These calculated values have been blurred a little, so none is exact

In0.5Ga0.5As, with In and Ga in alternate (001) planes (the real alloy is mostly random), interstitial Br atoms in the -1 charge state; approximate r2SCAN; migration barrier (within the (0 0 1) plane): 1.59 eV
h-BN [P63/mmc], complex of a Mg atom occupying a B site and a N atom occupying a B site; approximate HSE06; depth of the 0/-1 level below the CBM: 1.88 eV
polar orthorhombic HfO2, nearest-neighbor pair of N at an O site and substitutional F on the O sublattice; approximate HSE06; ε(+4/+2) − E_V: 1.03 eV
monoclinic ZrO2, nearest-neighbor pair of nitrogen at an oxygen site and substitutional fluorine on the oxygen sublattice; approximate HSE06 (remark: F_O–N_O(+5) may not be converged); transition level for +5/+3 relative to the VBM: 1.03 eV
4H-SiC [P63mc], silicon at a carbon site next to a Si_C substitution; approximate HSE06; neutral binding energy: 0.17 eV
ZB GaAs, H at an interstitial site immediately neighbouring In substituting for Ga; approximate HSE06; stabilization energy of the pair in In_Ga(0) + H_i(-1) → In_Ga–H_i(-1): 0.3 eV
bixbyite In2O3 [Ia-3], substitutional Sn on the In site and a single Mo atom replacing In on neighbouring sites; approximate HSE06; binding energy of the pair in charge state +2: -0.49 eV
hexagonal La2O3 [P-3m1], nearest-neighbor pair of an yttrium atom occupying a lanthanum site and nitrogen on the oxygen site; approximate HSE06 (remark: the host may rearrange around N_O–Y_La(+4); N_O(+4) may not be converged); binding energy of the complex formed via N_O(+4) + Y_La(0) → N_O–Y_La(+4): 0.65 eV
α-quartz SiO2, B substituting for Si adjacent to a single Sn atom replacing Si; approximate HSE06; complex binding energy for total charge 0: 0.04 eV
hexagonal GaN, Li_Ga-O_N pair; approximate HSE06; binding energy for all-neutral constituents: 4.16 eV
zinc-blende BAs, As_B substitutional defect adjacent to an extra H atom between lattice sites; approximate HSE06; E_C − ε(0/-1): -0.12 eV
InGaZnO4 [P2/m], N replacing an O atom, an ordered alloy; approximate HSE06; (0/-1) level measured from the valence band maximum: 2.01 eV
θ-Al2O3, -1 state of substitutional N on the O sublattice diffusing with a O vacancy; approximate HSE06 (remark: At the highest saddle the closed shell isn't the lowest electronic state); migration barrier (along [0 1 0]): 4.77 eV
germanium, vacancy-mediated C_Ge (V_Ge partner) carrying total charge -2; approximate r2SCAN; diffusion barrier (in all three dimensions): 2.3 eV
zinc-blende SiGe, single P atom replacing Si directly beside C on the Si sublattice, an ordered alloy; approximate HSE06 (remark: C_Si–P_Si(+1) can rearrange into a lower defect; C_Si(0) can rearrange into a lower defect; P_Si(+1) can rearrange into a lower defect); binding energy with pair and constituents neutral: 0.13 eV
orthorhombic Si2N2O, B on Si's site next to F on O's site; approximate HSE06 (remark: B_Si–F_O(-2) is lower with its parts further apart; the host may rearrange around B_Si–F_O(-2)); complex binding energy, B_Si(-1) + F_O(-1) → B_Si–F_O(-2): -1.19 eV
cassiterite (SnO2), Ga on Sn's site next to Sb on Sn's site; approximate HSE06; binding energy when E_F lies at mid-gap: 0.62 eV
β-Ga2O3 [C2/m], complex of a magnesium atom occupying a gallium site and nitrogen in place of one oxygen atom; approximate HSE06; charge-conserving binding energy for Mg_Ga(-1) + N_O(0) → Mg_Ga–N_O(-1): -0.25 eV
wurtzite AlN, Zr on Al's site next to a vacancy of Al; approximate HSE06; transition level above valence band (0/-1): 2.41 eV
GeO2 [P42/mnm], P in interstitial configuration in charge state +5, rutile; approximate HSE06 (remark: r2SCAN's barrier changed by +0.40 eV from the smaller supercell to the larger, so it may not be converged in the cell's size); diffusion barrier (along [0 0 1]): 1.56 eV
zinc-blende ZnTe, P on Te's site next to a vacancy of Zn; approximate HSE06 (remark: P_Te–v_Zn can rearrange into a lower defect); binding energy, neutral complex from neutral partners: 0.44 eV
c-Si, complex of Ga substituting for Si and a Pt atom occupying a Si site; approximate HSE06; binding energy for E_F pinned at the conduction band's bottom: -0.05 eV
zinc-blende InP, nearest-neighbour pair of the Zn-on-In substitution and a vacancy on the In sublattice; approximate HSE06 (remark: Zn_In–v_In(0) can rearrange into a lower defect; the host may rearrange around Zn_In–v_In(0); Zn_In–v_In can rearrange into a lower defect; v_In(0) can rearrange into a lower defect; the host may rearrange around v_In(0); v_In can rearrange into a lower defect); binding energy with pair and constituents neutral: 2.11 eV
zircon-type HfSiO4, N on the O sublattice and substitutional B on the Si site on neighbouring sites; approximate HSE06; neutral-state association energy: 1.89 eV